Estimated by a model fitted to DFT

formula  space group  system  method  remark  result
β-Si3N4  P63/m  As on Si's site next to interstitial Be  surrogate hybrid DFT (HSE06)  shallow levels aren't counted  transition level above valence band (0/-1) 3.74 eV
baddeleyite (ZrO$_{2}$)  -  defect pair of boron replacing zirconium and lanthanum replacing zirconium (B$_{Zr}$–La$_{Zr}$)  ML-estimated hybrid DFT (HSE06)  shallow levels aren't counted  transition level above valence band (+2/+1) 0.17 eV
alpha-quartz GeO$_{2}$  -  defect pair of gallium replacing germanium and indium replacing germanium (Ga$_{Ge}$–In$_{Ge}$)  ML-hybrid DFT (HSE06)  shallow levels aren't counted  transition level above valence band (0/-1) 1.43 eV
bixbyite In$_{2}$O$_{3}$  -  defect pair of hafnium replacing indium and tellurium replacing oxygen (Hf$_{In}$–Te$_{O}$)  surrogate hybrid DFT (HSE06)  shallow levels aren't counted  transition level above valence band (+5/+3) 0.5 eV
zincblende ZnSe  -  defect pair of nitrogen replacing selenium and zirconium replacing zinc (N$_{Se}$–Zr$_{Zn}$)  ML-predicted hybrid DFT (HSE06)  shallow levels aren't counted  transition level above valence band (+1/0) 2.26 eV
2H-MoS$_{2}$  P6$_{3}$/mmc  defect pair of titanium replacing molybdenum and tungsten replacing molybdenum (Ti$_{Mo}$–W$_{Mo}$)  ML-estimated hybrid DFT (HSE06)  shallow levels aren't counted  transition level above valence band (-1/-2) 0.66 eV
α-GaN  -  defect pair of lithium replacing gallium and tellurium replacing nitrogen (Li$_{Ga}$–Te$_{N}$)  ML-estimated hybrid DFT (HSE06)  shallow levels aren't counted  transition level above valence band (+1/0) 1.1 eV
HfO$_{2}$  Pca2$_{1}$  defect pair of lithium replacing hafnium and a hydrogen interstitial defect (Li$_{Hf}$–H$_{i}$)  ML-estimated hybrid DFT (HSE06)  shallow levels aren't counted  transition level above valence band (0/-2) 1.46 eV
4H-SiC  P63mc  Bi on C's site next to Sc on C's site  ML-hybrid DFT (HSE06)  shallow levels aren't counted  transition level above valence band (0/-2) 2.91 eV
corundum (Al$_{2}$O$_{3}$)  -  defect pair of zirconium replacing aluminum and a nitrogen interstitial defect (Zr$_{Al}$–N$_{i}$)  ML-estimated hybrid DFT (HSE06)  shallow levels aren't counted  transition level above valence band (-1/-2) 7.67 eV
wurtzite AlN  -  defect pair of calcium replacing aluminum and silicon replacing nitrogen (Ca$_{Al}$–Si$_{N}$)  ML-hybrid DFT (HSE06)  shallow levels aren't counted  transition level above valence band (-1/-2) 3.47 eV
tetragonal SrTiO3  I4/mcm  B on Ti's site next to O on Sr's site  estimated hybrid DFT (HSE06)  shallow levels aren't counted  transition level above valence band (-3/-5) 3.28 eV
wurtzite BeO  P63mc  Mo on Be's site next to a vacancy of Be  ML-estimated hybrid DFT (HSE06)  shallow levels aren't counted  transition level above valence band (-1/-2) 6.74 eV
InGaZnO$_{4}$  P2/m  defect pair of iron replacing indium and tungsten replacing indium (Fe$_{In}$–W$_{In}$), long-range-ordered alloy  ML-predicted hybrid DFT (HSE06)  shallow levels aren't counted  transition level above valence band (+3/+2) 1.5 eV
rutile SnO2  P42/mnm  Mo on Sn's site next to Zr on Sn's site  ML-predicted hybrid DFT (HSE06)  shallow levels aren't counted  transition level above valence band (+2/+1) 2.06 eV
cubic Sc$_{2}$O$_{3}$  -  defect pair of silver replacing scandium and magnesium replacing scandium (Ag$_{Sc}$–Mg$_{Sc}$)  estimated hybrid DFT (HSE06)  shallow levels aren't counted  transition level above valence band (0/-1) 1.09 eV
zircon-type HfSiO$_{4}$  -  defect pair of phosphorus replacing silicon and an iron interstitial defect (P$_{Si}$–Fe$_{i}$)  estimated hybrid DFT (HSE06)  shallow levels aren't counted  transition level above valence band (-3/-4) 6.78 eV
zincblende GaAs  F$\bar{4}$3m  defect pair of an arsenic antisite on the gallium site and indium replacing gallium (As$_{Ga}$–In$_{Ga}$)  ML-predicted hybrid DFT (HSE06)  shallow levels aren't counted  transition level above valence band (+1/0) 0.81 eV
c-BAs  -  defect pair of lanthanum replacing boron and an arsenic vacancy defect (La$_{B}$–Vac$_{As}$)  ML-predicted hybrid DFT (HSE06)  shallow levels aren't counted  transition level above valence band (+1/0) 0.65 eV
α-quartz SiO$_{2}$  P3$_{2}$21  defect pair of arsenic replacing silicon and a nitrogen interstitial defect (As$_{Si}$–N$_{i}$)  ML-estimated hybrid DFT (HSE06)  shallow levels aren't counted  transition level above valence band (+1/0) 1.76 eV
rutile TiO2  P42/mnm  Cl on O's site next to Fe on Ti's site  ML-hybrid DFT (HSE06)  shallow levels aren't counted  transition level above valence band (+5/+4) 0.26 eV
ZrSiO$_{4}$  I4$_{1}$/amd  defect pair of calcium replacing zirconium and magnesium replacing silicon (Ca$_{Zr}$–Mg$_{Si}$)  ML-predicted hybrid DFT (HSE06)  shallow levels aren't counted  transition level above valence band (-1/-2) 1.32 eV
sinoite (Si$_{2}$N$_{2}$O)  -  defect pair of boron replacing silicon and a potassium interstitial defect (B$_{Si}$–K$_{i}$)  estimated hybrid DFT (HSE06)  shallow levels aren't counted  transition level above valence band (+1/0) 0.62 eV
fluorite CaF$_{2}$  -  defect pair of titanium replacing calcium and zirconium replacing calcium (Ti$_{Ca}$–Zr$_{Ca}$)  ML-estimated hybrid DFT (HSE06)  shallow levels aren't counted  transition level above valence band (+1/0) 7.74 eV
wurtzite ZnO  P6$_{3}$mc  defect pair of tantalum replacing zinc and a chromium interstitial defect (Ta$_{Zn}$–Cr$_{i}$)  ML-estimated hybrid DFT (HSE06)  shallow levels aren't counted  transition level above valence band (+5/+4) 0.55 eV
cuprite Cu$_{2}$O  -  defect pair of carbon replacing oxygen and sodium replacing copper (C$_{O}$–Na$_{Cu}$)  ML-estimated hybrid DFT (HSE06)  shallow levels aren't counted  transition level above valence band (-1/-2) 1.95 eV
cubic Y$_{2}$O$_{3}$  -  defect pair of arsenic replacing oxygen and calcium replacing yttrium (As$_{O}$–Ca$_{Y}$)  ML-estimated hybrid DFT (HSE06)  shallow levels aren't counted  transition level above valence band (0/-1) 2.78 eV
hexagonal La$_{2}$O$_{3}$  -  defect pair of tin replacing lanthanum and the oxygen self-interstitial (Sn$_{La}$–O$_{i}$)  ML-predicted hybrid DFT (HSE06)  shallow levels aren't counted  transition level above valence band (+1/-1) 1.87 eV
HfZrO4  Pc  Si on Zr's site next to interstitial Cr, an ordered alloy  estimated hybrid DFT (HSE06)  shallow levels aren't counted  transition level above valence band (+1/0) 3.83 eV
MgO  Fm-3m  Hf on Mg's site next to interstitial Be  ML-hybrid DFT (HSE06)  shallow levels aren't counted  transition level above valence band (+4/+2) 4.17 eV
zincblende GaSb  F$\bar{4}$3m  defect pair of fluorine replacing antimony and strontium replacing gallium (F$_{Sb}$–Sr$_{Ga}$)  estimated hybrid DFT (HSE06)  shallow levels aren't counted  transition level above valence band (+1/-1) 0.43 eV
beta-Ga$_{2}$O$_{3}$  -  defect pair of barium replacing gallium and the gallium self-interstitial (Ba$_{Ga}$–Ga$_{i}$)  ML-hybrid DFT (HSE06)  shallow levels aren't counted  transition level above valence band (+2/0) 4.04 eV